All values below are estimates from a machine-learned model of what the named method would give, not calculations or measurements. Some random noise has been added.

[ML-predicted r2SCAN] The dopant segregation energy for an interface between PdCu3 (relaxed from COD 5910109) and Si(111) containing interstitial Fe (remark: an idealized interface) is about -2.1 eV.
The ML-predicted r2SCAN best-site segregation energy for an interstitial Au atom located at the Ge(110)/Ti5Si3 boundary (remark: an idealized interface) is about -3.7 eV.
For one B atom in place of a host Si atom at the junction of Na (bcc) and Si(110) (remark: an idealized interface), ML-predicted r2SCAN gives the segregation energy as -0.40 eV.
Result for one In atom in place of a host Ge atom placed at the Ir2Si-on-Ge(111) interface (remark: an idealized interface), ML-predicted r2SCAN level, dopant segregation energy (positive if the dopant prefers the semiconductor interior to every interface site): -0.89 eV.
This section concerns a single Cl interstitial at the interface of Si(001) with an overlayer of PtGe (MnP type) (remark: an idealized interface), whose interface segregation energy (lowest-energy interface site minus semiconductor bulk site) in ML-predicted r2SCAN is -1.4 eV.
Result for a complex of a substitutional Cd atom and interstitial Zr at nearest-neighbour separation in C, ML-predicted HSE06 level, pair binding strength (energy by which the neutral pair lies below its separate neutral constituents): 5.61 eV.
System: a pair of adjacent defects in zircon, ZrSiO4 comprising the Fe interstitial and the Au_i defect; functional: ML-predicted HSE06; association energy (energy released on pairing, with all species neutral): about 2.2 eV.
For the relaxed work of separation for TiAl(101) deposited over H at an areal density of 7.0 nm^-2 on HfO2(210) (polar orthorhombic hafnia structure) (remark: not checked against measurements), the ML-predicted r2SCAN value is about 1.12 J/m2.
If you need the work of separation (relaxed separated slabs minus the joined interface, per unit area, with the impurity on its preferred side) for Cu3Au(111) on Co-ended FeSi-type CoSi(111) with Ti at 6.0 atoms per nm² where the two meet (remark: not checked against measurements), ML-predicted r2SCAN gives 2.9 J/m².
For the pair binding energy (energy of the isolated neutral defects minus that of the neutral pair) for the C interstitial taken up by a vacant Si site in SiGe, ordered as zinc blende (the real alloy is random), the ML-predicted HSE06 value is about 3.4 eV.
Modelling the NbN/Si(001) heterointerface hosting one Zn atom in an interstitial position (remark: an idealized interface) with ML-predicted r2SCAN, one finds that the bulk-to-interface segregation energy is -1.70 eV.
The ML-predicted HSE06 result for the capture energy (drop in energy on adding one neutral interstitial to the neutral cluster) of the Na interstitial attached to a monovacancy with three C substituted in its first shell in Ge (Fd-3m) is 3.7 eV.
Modelling a layer of Cu(001) on a substrate of Mo2N(001) (anti-anatase structure) with Cl at a coverage of 0.85 ML sandwiched between them (remark: not checked against measurements) with ML-predicted r2SCAN, one finds that the relaxed separation work (lower of the values for leaving the impurity on the film or on the substrate) is about 1.80 J/m².
Within ML-predicted r2SCAN+rVV10, the work of separation after relaxation for a layer of In(101) on a substrate of Si2N2O(010) (sinoite structure) with S at an areal density of 14.0 nm^-2 sandwiched between them (remark: this method failed its lab check) comes to about 0.9 J/m².
In the case of the CoAl(110)-on-ZrO2(-111) (baddeleyite structure) interface carrying a sheet density of 8.3e14 B atoms per cm² (remark: this method failed a lab check: a work of adhesion's change between two substrates), the work of adhesion (energy per area to part the interface into relaxed surfaces, leaving the impurity where the energy is lower) from ML-predicted r2SCAN+rVV10 is about 1.6 J/m2.
The short answer is that the ML-predicted HSE06 neutral complex binding energy for one H atom in place of a host Ge atom and Ta on the Ge sublattice on neighbouring sites in Ge (Fd-3m) is 2.5 eV.
If you need the interstitial trapping energy for Ge containing one H atom in an interstitial position attached to a dopant-vacancy complex of composition Si4V (remark: all defects neutral), ML-predicted HSE06 gives 2.1 eV.
For the interstitial detachment energy (cost of moving the added interstitial far from the cluster, all species neutral) for an extra vanadium atom between lattice sites bound to a complex of one vacancy and three Te on adjoining lattice sites in silicon, the ML-predicted HSE06 value is 1.1 eV.
